Rough figures, taken from calculations and perturbed at random

Calculations on a complex of a lattice vacancy and a lattice vacancy in diamond cubic Si (space group Fd-3m) with approximate DFT-HSE06 (remark: at or just beyond a band edge in HSE06) yield a (2+/+) charge transition level above the VBM of 0.21 eV. With approximate DFT-HSE06, we obtain for N on O's site next to Si on In's site in bixbyite In2O3 (space group Ia-3) (remark: N_O–Si_In(+5) has rearranged away from the named sites; N_O–Si_In(+5) may not be converged; the host may rearrange around N_O–Si_In(+5)) a (5+/4+) charge transition level above the VBM of 0.74 eV. Calculations on N in an interstitial position in monoclinic HfO2 (space group P2_1/c) with approximate DFT-HSE06 (remark: N_i(-3) can rearrange into a lower defect; the host may rearrange around N_i(-3); N_i can rearrange into a lower defect) yield a (-/3-) charge transition level above the VBM of 3.71 eV. Calculations on a complex of substitutional Y on the Zr site and substitutional Sc on the Hf site in ordered Hf0.5Zr0.5O2 (space group Pc) (atomically ordered alloy) with approximate DFT-HSE06 (remark: the host may rearrange around Sc_Hf–Y_Zr(+1)) yield a (+/0) charge transition level above the VBM of 0.55 eV. With approximate DFT-HSE06, we obtain for a complex of F in an interstitial position and substitutional Mn on the Ga site in wurtzite GaN (space group P6_3mc) (remark: Mn_Ga–F_i can rearrange into a lower defect) a (+/0) charge transition level above the VBM of 0.22 eV. Calculations on a complex of substitutional Si on the Al site and substitutional Be on the Al site in wurtzite AlN (space group P6_3mc) with approximate DFT-HSE06 (remark: at or just beyond a band edge in HSE06) yield a (0/2-) charge transition level above the VBM of 6.41 eV. With approximate DFT-HSE06, we obtain for a complex of substitutional Mg on the Zr site and substitutional Hf on the Zr site in baddeleyite (ZrO2) (remark: the host may rearrange around Hf_Zr–Mg_Zr(+1)) a (+/0) charge transition level above the VBM of 0.36 eV. With approximate DFT-HSE06, we obtain for P on Si's site next to a vacancy of Si in 4H-SiC (space group P63mc) (remark: P_Si–v_Si(+1) can rearrange into a lower defect; P_Si–v_Si can rearrange into a lower defect) a (+/0) charge transition level above the VBM of 0.63 eV. With approximate DFT-HSE06, we obtain for a complex of substitutional Zn on the Al site and substitutional Hf on the Al site in α-Al2O3 (space group R-3c) a (0/-) charge transition level above the VBM of 6.95 eV.